Surrogate-model predictions

ML-estimated r2SCAN+rVV10 gives tetragonal Ta₃B₂(100) on an orthorhombic AuSn₄(001) substrate a work of separation W_sep of 3.03 J/m^2.
ML-estimated r2SCAN+rVV10 gives the corundum-type In₂O₃(112̄0)/Fe(110) interface (remark: this method failed a lab check: a work of adhesion's change between two substrates) a work of separation W_sep of 2.47 J/m^2.
ML-estimated r2SCAN+rVV10 gives cubic CoSi₂(111) on a rhombohedral RbDyO₂(101̄1) substrate (remark: this method failed a lab check: work of separation) a work of separation W_sep of 0.64 J/m^2.
ML-estimated r2SCAN+rVV10 gives cubic SrCl₂(110) on a rhombohedral KPrTe₂(101̄4) substrate a work of separation W_sep of 0.48 J/m^2.
ML-estimated r2SCAN+rVV10 predicts that cubic Al(111) on a tetragonal BaTiO₃(100) substrate (remark: this method failed a lab check: work of separation) has a work of separation W_sep of 1.39 J/m^2.
ML-estimated r2SCAN+rVV10 predicts that hexagonal Ti(101̄0) on a cubic Ag(110) substrate has a work of separation W_sep of 2.88 J/m^2.
ML-estimated r2SCAN+rVV10 gives Pm-3n Cr3Si(111) on P63mc InN(0001)A (remark: this method failed a lab check: work of separation) a work of separation W_sep of 3.64 J/m^2.
ML-estimated r2SCAN+rVV10 predicts that cubic LaPd₃(100) on a tetragonal Hf₂Si(001) substrate has a work of separation W_sep of 4.8 J/m^2.
ML-estimated r2SCAN+rVV10 predicts that the Si₂N₂O(110)/Fe(110) interface (remark: this method failed its lab check) has a work of separation W_sep of 2.47 J/m^2.
ML-estimated r2SCAN+rVV10 predicts that orthorhombic Sb₂S₃(100) on an orthorhombic BaSiN₂(010) substrate has a work of separation W_sep of 0.47 J/m^2.
ML-estimated r2SCAN+rVV10 gives tetragonal Cs₂HgO₂(001) on a cubic In₂O₃(100) substrate a work of separation W_sep of 0.94 J/m^2.
ML-estimated r2SCAN+rVV10 predicts that tetragonal BaTe₂(112) on a cubic KBr(100) substrate has a work of separation W_sep of 0.29 J/m^2.